Formula; Symmetry; Theory; Enthalpy of formation [eV atom⁻¹]
Ag2CoIO6; R3; ML-r2SCAN+U; -0.57
ordered Mg0.5Zn0.5Te0.125Se0.875; F-43m, cubic; ML-r²SCAN; -1.11
ordered Ba0.5Sr0.5CeO3; Pmc2_1, orthorhombic; ML-r²SCAN; -3.43
K4Nb4B7BiO24; P1, triclinic; ML-r²SCAN; -2.61
NaCoV2O7; P-1, triclinic; ML-r2SCAN+U; -2.08
RaSrMn2O6; Fm-3m, cubic; ML-r2SCAN+U; -2.39
RhSi2O6; P4_2/mnm, tetragonal; ML-r²SCAN; -2.14
YTeF; P4/nmm; ML-r2SCANh; -2.99